Machine-learning estimates, not calculations

| crystal | space group | case | functional | result |
|---|---|---|---|---|
| GaSb-I | - | interstitial Be next to interstitial Na | estimated HSE06 | binding energy (positive if they attract) (Be_i(0) + Na_i(+1) → Be_i–Na_i(+1)) 0.31 eV |
| beta-Ga2O3 | - | P on O's site next to interstitial Na | ML-HSE06 | stabilization energy of the pair in P_O(-1) + Na_i(+1) → P_O–Na_i(0) 0.54 eV |
| wurtzite GaN | - | F atom occupying a N site next to a Ga_i interstitial | surrogate HSE06 | binding energy for F_N(0) + Ga_i(+1) + 2 e⁻ → F_N–Ga_i(-1) 2.03 eV |
| zinc-blende GaAs | - | interstitial Fe next to Cu at an interstitial site | ML-predicted HSE06 | Fermi-level-dependent binding energy at the valence band's top -0.07 eV |
| wurtzite ZnO | P63mc | complex of K in place of one Zn atom and La at a Zn site | ML-estimated HSE06 | binding energy for K_Zn(-1) + La_Zn(+1) → K_Zn–La_Zn(0) 0.46 eV |
| Si-I | - | interstitial Li paired with a Na atom at an interstitial site | estimated HSE06 | charge-neutral pair binding energy 0 eV |
| monoclinic HfO2 | P21/c | Na on Hf's site next to interstitial vanadium (V, which isn't a vacancy) | surrogate DFT-HSE06 | binding energy (positive if they attract) (Na_Hf(0) + vanadium_i(+3) → Na_Hf–vanadium_i(+3)) 0.83 eV |
| α-SnO | P4/nmm | substitutional B on the Sn sublattice paired with interstitial Cl | surrogate HSE06 | charge-conserving binding energy for B_Sn(-1) + Cl_i(+1) → B_Sn–Cl_i(0) 1.26 eV |